Estimates for ideal, clean interfaces

estimated r²SCAN+rVV10 gives a Zr5Si3(10-10)/neodymium gallate (100) stack (remark: this method failed a lab check: work of separation) a W_sep of 3 J/m2.

estimated r²SCAN+rVV10 predicts that a neodymium hexaboride (111)/iron monostannide (0001) stack has a W_sep of 2.5 J/m2.

estimated r²SCAN+rVV10 gives a palladium monosilicide (011)/tantalum nitride (11-20) (P-6m2) stack a W_sep of 2.9 J/m2.

estimated r²SCAN+rVV10 predicts that a dihafnium silicide (101)/Ti2GaN(0001) stack has a W_sep of 3.9 J/m2.

estimated r²SCAN+rVV10 predicts that a rubidium selenide (110)/silicon(110) stack has a W_sep of 0.8 J/m2.

estimated r²SCAN+rVV10 predicts that a dititanium carbide (111)/tantalum nitride (10-10) (P-62m) stack has a W_sep of 6.3 J/m2.

estimated r²SCAN+rVV10 predicts that the interface between titanium(0001) and Hf-terminated orthorhombic perovskite-structured strontium hafnate (010) (remark: this method failed a lab check: a work of adhesion's change between two substrates) has a W_sep of 2.4 J/m2.

estimated r²SCAN+rVV10 gives a palladium monotelluride (10-10)/bismuth oxytelluride (103) stack (remark: this method failed a lab check: work of separation) a W_sep of 0.4 J/m2.

estimated r²SCAN+rVV10 predicts that Cd(0001) on RuB2(110) (ruthenium diboride structure) (remark: this method has passed no lab check, and failed one on pairs that react) has a W_sep of 1.9 J/m2.

estimated r²SCAN+rVV10 gives a lanthanum oxyfluoride (101)/Ag2BaSnS4(100) stack a W_sep of 0.6 J/m2.

estimated r²SCAN+rVV10 gives the interface between cobalt(0001) and rock salt-structured zirconium nitride (110) (remark: this method has passed no lab check, and failed one on pairs that react) a W_sep of 3.4 J/m2.

estimated r²SCAN+rVV10 predicts that an aluminum diboride (10-12)/Co2MnSn(100) stack has a W_sep of 4.3 J/m2.

estimated r²SCAN+rVV10 gives a SrTl(100)/TlErS2(0001) stack (remark: this method failed a lab check: work of separation) a W_sep of 1 J/m2.

estimated r²SCAN+rVV10 gives a rhenium(10-10)/Ba2Nb5O9(001) stack a W_sep of 2 J/m2.

estimated r²SCAN+rVV10 gives a VRh3(100)/ruthenium diphosphide (101) stack (remark: this method failed a lab check: work of separation) a W_sep of 4.3 J/m2.

estimated r²SCAN+rVV10 gives P-4m2 InGaP2(112) [zincblende (110)] on Pnma SrTa2O6(001) a W_sep of 0.6 J/m2.

estimated r²SCAN+rVV10 predicts that a tin(101)/niobium carbide (100) stack has a W_sep of 1.1 J/m2.

estimated r²SCAN+rVV10 gives R-3m PdCoO2(0001) on I4/mmm In(110) a W_sep of 3.6 J/m2.

estimated r²SCAN+rVV10 gives an aluminum(111)/hafnium triselenide (001) stack (remark: this method failed a lab check: work of separation) a W_sep of 0.7 J/m2.

estimated r²SCAN+rVV10 predicts that Cmcm CaAg(001) on P31c Si3N4(10-10) (remark: this method failed a lab check: work of separation) has a W_sep of 2.5 J/m2.

estimated r²SCAN+rVV10 gives a ScPd3(100)/copper diselenide (101) stack a W_sep of 2.8 J/m2.

estimated r²SCAN+rVV10 gives a TiRe(100)/YCu5(10-10) stack a W_sep of 4 J/m2.

estimated r²SCAN+rVV10 gives a pentatitanium trisilicide (0001)/calcium chromate (100) stack (remark: this method failed a lab check: work of separation) a W_sep of 3.3 J/m2.

estimated r²SCAN+rVV10 predicts that the interface between titanium aluminide (101) and fluorite-structured thorium dioxide (110) (remark: this method failed a lab check: a work of adhesion's change between two substrates) has a W_sep of 1.3 J/m2.

estimated r²SCAN+rVV10 predicts that a zinc phosphide (001)/Sr3Sn2O7(100) stack has a W_sep of 1 J/m2.

estimated r²SCAN+rVV10 predicts that a gold(111)/YNi2(111) stack has a W_sep of 3.2 J/m2.

estimated r²SCAN+rVV10 gives a hafnium(0001)/BiAlO3(11-20) stack (remark: this method failed a lab check: work of separation) a W_sep of 4.3 J/m2.

estimated r²SCAN+rVV10 gives a tantalum nitride (11-20) (P-6m2)/tin dioxide (100) stack (remark: this method failed a lab check: work of separation) a W_sep of 3.2 J/m2.

estimated r²SCAN+rVV10 predicts that a Ti8C5(01-15)/Ta5B6(010) stack has a W_sep of 4.5 J/m2.

estimated r²SCAN+rVV10 predicts that a titanium(10-11)/silver(100) stack has a W_sep of 3 J/m2.

estimated r²SCAN+rVV10 predicts that a tantalum nitride (10-10) (P-6m2)/argon(100) stack (remark: this method failed a lab check: work of separation) has a W_sep of 0.2 J/m2.

estimated r²SCAN+rVV10 predicts that I41/amd ZrSiO4(110) on Pnma GaO2H(100) has a W_sep of 1.2 J/m2.